* AlCo4Si7 (P-43m, no. 215): ML-r2SCAN estimated band-gap energy 0.00 eV
* CaAuAlZr (F-43m, no. 216): ML-r2SCAN estimated band-gap energy 0.00 eV